Estimated by a model fitted to DFT

estimated r2SCAN+rVV10 gives calcium sulfide (100) with a copper tantalum selenide (100) overlayer a work of separation of 0.82 J/m². estimated r2SCAN+rVV10 predicts that Pnma PtGe(011) on P-3m1 Pr2O2S(0001) (remark: this method failed a lab check: work of separation) has a work of separation of 1 J/m². estimated r2SCAN+rVV10 gives In(101) on WC-ended W2C(110) (ζ-Fe2N structure) (remark: this method has passed no lab check, and failed one on pairs that react) a work of separation of 2.44 J/m². estimated r2SCAN+rVV10 predicts that nickel(111) with an iridium(110) overlayer has a work of separation of 4.67 J/m². estimated r2SCAN+rVV10 predicts that P4/mmm NbRu(111) on P6322 Ni3N(11-21) has a work of separation of 4.34 J/m². estimated r2SCAN+rVV10 gives P63/mmc Ru(0001) on P63mc CdS(10-10) (remark: this method failed a lab check: work of separation) a work of separation of 1.77 J/m². estimated r2SCAN+rVV10 predicts that Ni3Sn4(001) with an AlB2-type yttrium disilicide (10-10) overlayer has a work of separation of 2.1 J/m². estimated r2SCAN+rVV10 gives calcium carbonate (0001) with a calcium(111) overlayer (remark: this method failed a lab check: work of separation) a work of separation of 0.88 J/m². estimated r2SCAN+rVV10 gives gold(001) on top of Zr-terminated strontium zirconate (101) (remark: this method failed a lab check: a work of adhesion's change between two substrates) a work of separation of 1.12 J/m². estimated r2SCAN+rVV10 predicts that Pm-3m LaPb3(100) on Fm-3m LaMg3(100) has a work of separation of 1.65 J/m². estimated r2SCAN+rVV10 predicts that xenon(100) with a thallium hexachloroplatinate (100) overlayer has a work of separation of 0.1 J/m². estimated r2SCAN+rVV10 predicts that Ce(001) on ZrO2(−111) (baddeleyite structure) (remark: this method failed a lab check: a work of adhesion's change between two substrates) has a work of separation of 1.72 J/m².